# Learned estimates of DFT results for possibly hypothetical materials (not first-principles results)

formula; space group; theory; Young's modulus of elasticity [GPa]
BaCa6Be13Bi4Pd30; P2; ML-DFT-r2SCAN; 106
Ca2Ir2Al2B; R-3m; ML-DFT-r2SCAN; 91
Lu3ZrAl15Si2; I-4m2; ML-DFT-PBEsol; 143
Mg3ZnO4; P3_121; ML-DFT-r2SCAN; 180